Approximate values from a learned model:

a-La–Nb–O (18.6 at.% La, 15.3 at.% Nb and 66.1 at.% O) by ML-r²SCAN+rVV10 (remark: a learned potential made the glass) => mass density ρm 5.61 g/cm^3